Machine-learning estimates, not calculations

According to surrogate HSE06, the 1NN complex of an extra Ga atom between lattice sites with Be occupying one Ga site in wurtzite GaN (remark: shallow levels aren't counted) has a (+2/0) level measured from the valence band maximum of 2.94 eV.
According to surrogate HSE06, the C_Si-Ni_i pair in 3C-SiC has a binding energy at E_F = the conduction band's bottom of 0.91 eV.
At the surrogate r2SCAN level, the +3 state of diffusing As interstitials in ZrSiO4 in I41/amd (zircon-type) shows an activation energy for migration of 1.36 eV.
According to surrogate HSE06, one C atom in place of a host Zr atom in the first coordination shell of a single Ni interstitial in m-ZrO2 has a neutral complex dissociation energy of 2 eV.
According to ML-HSE06, the 1NN complex of Ti on the B sublattice with a single W atom replacing B in cubic BN (remark: shallow levels aren't counted) has a thermodynamic charge transition level (+1/0) from the valence band of 3.9 eV.
According to ML-predicted HSE06, the As_In-W_In complex in bixbyite In2O3 has a complex binding energy, As_In(0) + W_In(+3) → As_In–W_In(+3) of 0.66 eV.
At the ML-predicted r2SCAN level, As migration by the interstitial mechanism in SrTiO3 in I4/mcm (tetragonal, charge -1) shows a diffusion barrier of 1.13 eV.
According to ML-r2SCAN, Ni_i, q = +2 in C in Fd-3m (diamond-cubic) has a migration barrier of 1.07 eV.
According to ML-HSE06, substitutional Ta on the Al site in the first coordination shell of a single Be atom replacing Al in α-Al2O3 in R-3c has a binding energy (positive if they attract) (Be_Al(-1) + Ta_Al(+1) → Be_Al–Ta_Al(0)) of 0.8 eV.
At the surrogate r2SCAN level, mobile interstitial W in the +2 charge state in zinc-blende AlAs shows a migration enthalpy of 1.41 eV.
According to ML-HSE06, a complex of substitutional P on the N sublattice and an O_i interstitial in beta-Si3N4 (remark: shallow levels aren't counted) has a +3/+2 level relative to the VBM of 0.5 eV.
According to ML-HSE06, C on Mo's site next to Sc on Mo's site in bulk 2H-MoS2 has a binding energy at E_F = the conduction band's bottom of -0.36 eV.
According to ML-predicted HSE06, one Li atom in an interstitial position and a vacancy left by a missing O atom side by side in bixbyite Y2O3 (remark: shallow levels aren't counted) has a transition level below conduction band (+3/+2) of 2.84 eV.
According to surrogate r2SCAN, Al(i)^-1 in SiGe (ordered zinc-blende) has a migration barrier of 1.04 eV.
At the surrogate HSE06 level, C on the Ti site next to Nb in place of one Ti atom in rutile TiO2 in P42/mnm (remark: shallow levels aren't counted) shows a position of the +2/+1 level above the VBM of 0.43 eV.
According to ML-estimated HSE06, Li at a site normally held by Si in the first coordination shell of the O vacancy in α-quartz SiO2 has a complex binding energy, Li_Si(-3) + v_O(0) → Li_Si–v_O(-3) of 0.87 eV.
According to ML-estimated HSE06, a nearest-neighbor pair of a Co_i interstitial and Y at a Hf site in monoclinic HfO2 has a binding energy of the complex formed via Y_Hf(-1) + Co_i(-1) → Y_Hf–Co_i(-2) of 0.05 eV.
According to ML-HSE06, a nearest-neighbor pair of interstitial oxygen and oxygen substituting for hafnium in Hf0.5Zr0.5O2 in hafnia's polar orthorhombic form, with Hf and Zr in alternate (001) planes (remark: shallow levels aren't counted) has a transition level above valence band (-4/-6) of 4.51 eV.
According to ML-r2SCAN, Hf on interstitial sites with charge +4 in wurtzite BeO has a migration barrier of 2.72 eV.
At the ML-HSE06 level, hafnium replacing a zinc atom paired with a nitrogen interstitial in zinc-blende ZnS in F-43m (remark: shallow levels aren't counted) shows a distance of the +1/0 level below the conduction band of 0.37 eV.
At the ML-predicted HSE06 level, La on Ge's site next to a vacancy of Ge in rutile GeO2 shows a binding energy for E_F pinned at the valence band's top of 2.98 eV.
At the ML-predicted HSE06 level, a single Cr interstitial paired with the P-on-O substitution at nearest-neighbour distance in sinoite (Si2N2O) (remark: shallow levels aren't counted) shows an energy of the +1/0 transition above the valence band top of 2.59 eV.
According to ML-r2SCAN, interstitial Pd in the +4 charge state in rutile SnO2 has a kinetic barrier to long-range diffusion of 1.54 eV.
According to surrogate HSE06, Sb at a Hf site next to a Na interstitial in HfSiO4 in I41/amd has a fixed-charge binding energy (q = -2) of 1.2 eV.
According to estimated HSE06, the Mg_Ga-Sb_In pair in In0.5Ga0.5As, with In and Ga in alternate (001) planes (the real alloy is mostly random) has a binding energy (positive if they attract) (Mg_Ga(-1) + Sb_In(+2) → Mg_Ga–Sb_In(+1)) of 0.52 eV.
At the ML-estimated HSE06 level, a nearest-neighbor pair of Si on the La site and Na replacing a La atom in hexagonal La2O3 (remark: shallow levels aren't counted) shows a transition level above valence band (-1/-3) of 4.84 eV.
According to ML-estimated HSE06, a complex of C in place of one Zn atom and Sn in place of one Zn atom in sphalerite ZnSe has a fixed-charge binding energy (q = +4) of -1.04 eV.
According to ML-HSE06, vacancy-assisted Zr on Ga sites (with V_Ga) carrying total charge -2 in zinc-blende GaP has an energy barrier for diffusion (excluding formation) of 2.19 eV.
At the ML-r2SCAN level, substitutional Au on the Ti sublattice diffusing with a Ti vacancy in TiSi2 in Fddd (C54) shows an activation energy for migration of 4.44 eV.
At the estimated HSE06 level, the first-neighbour pair formed by the Fe interstitial and C substituting for N in wurtzite AlN shows a binding energy of the +2 complex of 1.83 eV.
At the surrogate HSE06 level, the B_In-P_In pair in crystalline InGaZnO4, with Ga and Zn ordered in rows (remark: shallow levels aren't counted) shows a CBM-referenced depth of ε(+2/0) of 0.17 eV.
According to ML-predicted HSE06, substitutional Te on the O sublattice paired with interstitial Ni in β-Ga2O3 (remark: shallow levels aren't counted) has a thermodynamic charge transition level (+1/0) from the valence band of 3.2 eV.